| Crystal | Symmetry | Case | Functional | Remark | Result |
|---|---|---|---|---|---|
| Sb-P-Si glass (40 at.% P and 13 at.% Si, balance Sb) | - | - | ML-r2SCAN+rVV10 | a learned potential made the glass | Young modulus 36.4 GPa |
| Li3Y | No. 221 | - | ML-DFT (r2SCAN) | without LO-TO splitting | highest phonon wavenumber at q = 0 (without LO–TO splitting) 355 cm^-1 |
| BaZn2(AsO4)2 | P21/c | K on Ba's site, in the growth that favours it most | ML-r2SCAN with HSE06 band edges | further charges may be stable | defect formation energy E^f for a mid-gap Fermi level 0.59 eV |
| AgY3GeS7 | No. 173 | V_Ge^0, Ge-rich growth conditions | ML-DFT (r2SCAN) | - | energy of formation 3.70 eV |
| Ca6ZrSi4 | P-43m | - | ML-DFT (r2SCAN) | - | hole effective mass 1.20 m0 |
| interface of AlSb0.9375As0.0625 with InAs0.125P0.5Sb0.375, strained to InP (001) | - | - | ML-HSE06 + SOC | this method failed a lab check | valence band offset of AlAs0.0625Sb0.9375 with respect to InAs0.125P0.5Sb0.375 -0.01 eV |
| interface of Al0.75In0.25N with ZnO, strained to ZnO (10−10) | - | - | ML-HSE06 + SOC | this method failed a lab check | valence band offset of In0.25Al0.75N with respect to ZnO -0.27 eV |
| EuLiP3O9(001) | No. 2 | from the bulk band edges | ML-hybrid DFT (HSE06) | - | ionization energy 4.92 eV |
| MgI2O6 | No. 105 | - | ML-DFT (r2SCAN) | - | ε_∞ 3.54 |
| In8Co4Sr | No. 139 | - | ML-DFT (r2SCAN) | - | bulk modulus B 76 GPa |
| ZnZr2SrGe3(011) | No. 38 | - | ML-r2SCAN+rVV10 | - | surface energy 1.26 J/m2 |
| Ga-S-Se-Al glass (27 at.% S, 13 at.% Se and 4 at.% Al, balance Ga) | - | - | ML-r2SCAN+D3 | a learned potential made the glass | predicted electronic gap not counting tail states 1.90 eV |
| orthorhombic W2C (010)/tetragonal HgCdTe2 (001) [zincblende (100)] contact | - | - | ML-r2SCAN+rVV10 with HSE06 band edges | this method failed a lab check | n-type Schottky barrier height -0.29 eV |
| NbBO4 | No. 82 | - | ML-DFT (r2SCAN) | - | predicted band gap 4.98 eV |
| Ni10Al6Y3Ge5(001) | No. 12 | - | ML-DFT (r2SCAN) | - | surface energy 1.48 J/m2 |
| amorphous ZrO2/largely disordered ScTl interface, with 4.5 interfacial O atoms per nm² | - | - | ML-DFT (r2SCAN) | a learned potential made the glass | unrelaxed work of adhesion 4.13 J/m2 |